Estimates for ideal, clean interfaces

a Pd3S(001)/CaZnF4(101) junction was studied in ML-estimated r2SCAN+rVV10 (remark: this method failed a lab check: work of separation), where its work of interfacial separation equals 0.75 J m⁻².

a LaPd3(100)/WN(10-10) junction was studied in ML-estimated r2SCAN+rVV10, where its work of interfacial separation equals 2.34 J m⁻².

a Ca(110)/Ta2O5(110) junction was studied in ML-estimated r2SCAN+rVV10 (remark: this method failed a lab check: work of separation), where its work of interfacial separation equals 2.25 J m⁻².

Within ML-estimated r2SCAN+rVV10, Pm-3m ZrRh3(100) on Fm-3m KI(100) (remark: this method failed a lab check: work of separation) is found to have a work of interfacial separation of 0.79 J m⁻².

Within ML-estimated r2SCAN+rVV10, a Pd13Te3(100)/RuO2(110) junction is found to have a work of interfacial separation of 2.05 J m⁻².

a MoC(10-10)/rhombohedral CuAlO2(01-12) junction was studied in ML-estimated r2SCAN+rVV10 (remark: this method failed a lab check: work of separation), where its work of interfacial separation equals 1.69 J m⁻².

Within ML-estimated r2SCAN+rVV10, a CdTe(100)/HfGeO4(001) junction is found to have a work of interfacial separation of 0.41 J m⁻².

a ScSb(100)/GaSb(100) junction was studied in ML-estimated r2SCAN+rVV10 (remark: this method failed a lab check: work of separation), where its work of interfacial separation equals 1.27 J m⁻².

Within ML-estimated r2SCAN+rVV10, Pm-3n Mo3Ge(100) on P63/mmc Re(0001) is found to have a work of interfacial separation of 4.61 J m⁻².

Within ML-estimated r2SCAN+rVV10, an AgAlSe2(101)/InSe(0001) [P63/mmc] junction is found to have a work of interfacial separation of 0.2 J m⁻².

Fm-3m NdSb(100) on Pnna GeAsSe(001) was studied in ML-estimated r2SCAN+rVV10 (remark: this method failed a lab check: work of separation), where its work of interfacial separation equals 0.51 J m⁻².

a SrAg5(0001)/FeP2(001) junction was studied in ML-estimated r2SCAN+rVV10 (remark: this method failed a lab check: work of separation), where its work of interfacial separation equals 2.22 J m⁻².

Within ML-estimated r2SCAN+rVV10, a FePt(101)/Ta2C(01-11) junction is found to have a work of interfacial separation of 3.86 J m⁻².

Within ML-estimated r2SCAN+rVV10, Pt(111) on VSi2(11−21) (C40 structure) (remark: this method has passed no lab check, and failed one on pairs that react) is found to have a work of separation (WoS) of 4.64 J m⁻².

a WB(001)/TlSbTe2(11-20) junction was studied in ML-estimated r2SCAN+rVV10 (remark: this method failed a lab check: work of separation), where its work of interfacial separation equals 1.25 J m⁻².

a Mn2Au(001)/HoMg(100) junction was studied in ML-estimated r2SCAN+rVV10, where its work of interfacial separation equals 2.78 J m⁻².